Output of a DFT surrogate for real and hypothetical materials.

formula	symmetry	case	functional	remark	result
HfRh on Ga2AsP(001)	-	-	ML-DFT-r2SCAN	-	interfacial energy 0.47 J/m²
NaZr9C6Se6	P-31m	(0001) surface	ML-DFT-r2SCAN	-	vacuum work function 2.46 eV
amorphous Hf80W20 oxide	-	-	ML-r2SCAN+rVV10	a learned potential made the glass	volumetric mass density 8.45 g/cm3
InGaAs (68.75% In)/In0.5Al0.5As0.75P0.25, coherently strained to (001)-oriented InP	-	-	ML-HSE06 + SOC	this method failed a lab check	band offset CBM(second layer) − CBM(first layer) 0.73 eV
glassy Ga–As–S (43 at.% Ga, 44 at.% As and 13 at.% S)	-	-	ML-r2SCAN+rVV10	a learned potential made the glass	Young's modulus of elasticity 61 GPa
triclinic AgIrS3	No. 2	-	ML-DFT-HSE06	-	estimated E_gap 0.64 eV
tetragonal In(001) on top of orthorhombic Na2PtO2(011)	-	-	ML-r2SCAN+rVV10	this method failed a lab check	work of separation W_sep 0.56 J/m²
tetragonal ordered Sn0.5Ge0.5O2	No. 109	N_O center	ML-DFT-HSE06	further charges may be stable	(+/0) charge transition level above the VBM 0.16 eV
rhombohedral ordered LiGa0.875Al0.125O2(01-12) surface	No. 166	-	ML-DFT-r2SCAN	-	surface energy γ 1.07 J/m²
ZnO(0001) with a Ta5B6 overlayer	-	-	ML-r2SCAN with HSE06 band edges	this method failed a lab check	n-type Schottky barrier height -0.55 eV
orthorhombic YMn2Zn11Fe3W2	No. 25	-	ML-DFT-r2SCAN	-	unscreened plasma frequency 2.28 eV
monoclinic Cr2VBO6(100) surface	No. 14	-	ML-r2SCAN+rVV10	-	IP 4.78 eV
tetragonal NiFeAs4O8	No. 117	temp. 300 K	ML-DFT-r2SCAN	-	monoisotopic lattice thermal conductivity 3.4 W/(m·K)
monoclinic YAl3V3NiO15	No. 14	v_O× center, O-rich limit	ML-DFT-r2SCAN	-	E_f 0.89 eV
tetragonal Lu2TaSb2Mo2IrO16	No. 82	-	ML-DFT-HSE06	-	estimated E_gap 1.94 eV
Si-terminated W5Si3(110)/Sn(100) interface	-	-	ML-r2SCAN+rVV10	this method failed a lab check	work of separation W_sep 1.44 J/m²